# Estimates from a network trained on simulations for possibly hypothetical materials

At the ML-DFT-r2SCAN level, BeGeP2 (P-4m2) shows a high-frequency dielectric constant ε_∞ of 9.7.
At the ML-DFT-r2SCAN level, Lu3Si5 on diamond(111) shows an interfacial energy of 2.75 J m-2.
At the ML-DFT-r2SCAN level, Co3Li3Pt6Sm2Zn10 (C2/m) shows a ħω_p of 2.83 eV.
According to ML-RPBE, O4Pb3Ti (0 0 1) (P4/ncc) has an E_ad of H using RPBE of 0.24 eV.
At the ML-r2SCAN with hybrid band edges level, a-Ga0.6Mg0.4O1.3/GaN (remark: a learned potential made the glass; this method failed a lab check) shows a ΔE_c (Ga0.6Mg0.4O1.3 minus GaN) of 0.59 eV.
At the ML-DFT-r2SCAN level, non-crystalline Zn0.5Sn0.44In0.06O1.47 (remark: a learned potential made the glass) shows a static relative permittivity ε_r of 14.7.
At the ML-DFT-r2SCAN level, NaO2Sr3 (1 1 -1) (C2/c) shows a vacuum work function of 2.43 eV.
At the ML-DFT-PBEsol level, Au5Rh (P4/mmm) shows a resistivity ρ at 300 K of 9.2 micro-ohm cm.